These calculated values have been blurred a little, so none is exact

compound & space group & case & theory & result \\
\hline
HfSiO4 & I41/amd & La on Hf's site next to La on Hf's site & approximate HSE & pairing energy (positive = bound) for (La$_\text{Hf}$–La$_\text{Hf}$)′ from La$_\text{Hf}$′ + La$_\text{Hf}^{×}$ -0.51 eV \\
4H-SiC & - & C–H defect pair (C$_\text{i}$–H$_\text{i}$) & approximate HSE & (-/0) level relative to the valence band maximum 2.06 eV \\
SrTiO3 & I4/mcm & Zn migration by the interstitial mechanism, tetragonal, charge +2 & approximate r²SCAN & ΔE$_{m}$ for 3D migration 0.74 eV \\
SiO2 & P3221 & Ag migration by the interstitial mechanism, α-quartz, charge +1 & approximate r²SCAN & migration barrier along [0 0 1] 0.21 eV \\
A-La$_{2}$O$_{3}$ & - & Al–F defect pair (Al$_\text{La}$–F$_\text{O}$) & approximate HSE & (0/+) level relative to the valence band maximum 4.58 eV \\
GeO2 & P3121 & S migration by the vacancy mechanism, α-quartz, on O's site, paired with a vacancy of O, charge +2 & approximate HSE & migration barrier along [0 0 1] 2.81 eV \\
cubic C & Fd$\bar{3}$m, cubic & Al–B defect pair (Al$_\text{C}$–B$_\text{C}$) & approximate HSE & pairing energy (positive = bound) for (Al$_\text{C}$–B$_\text{C}$)′′ from Al$_\text{C}$′ + B$_\text{C}$′ -2.88 eV \\
diamond-cubic Ge & Fd-3m & N on Ge's site next to a vacancy of Ge & approximate HSE & pairing energy (positive = bound) for (N$_\text{Ge}$–V$_\text{Ge}$)′′ from N$_\text{Ge}^{×}$ + V$_\text{Ge}$′′ 1.64 eV \\